Neural-network predictions for known or invented materials (not calculations).

compound; symmetry; system; functional; result
Sr6PtO8; Fm-3m; at 300 K; ML-r2SCAN; median group velocity of heat-carrying phonons 2.81 km/s
KBaMg3B3H18; P21/m; -; ML-r2SCAN; electronic part of the polarisability (αel) 25.0 Å³ per formula unit